Q: What does ML-r²SCAN give for Ti7As2S2 (space group Imm2)?
A: The ΔE_f is -1.10 eV per atom.

Q: What does ML-r²SCAN give for Mn5V6Zn intermetallic (space group Cmmm)?
A: The ΔE_f is -0.14 eV per atom.

Task: estimate the ML-r²SCAN result for ZrNi6Al6 intermetallic (space group Immm).
Answer: ΔE_f -0.61 eV per atom

Q: What does ML-r²SCAN+rVV10 give for the zirconium ruthenium germanide ZrRuGe2 (space group Pbcn)?
A: The ΔE_f is -0.64 eV per atom.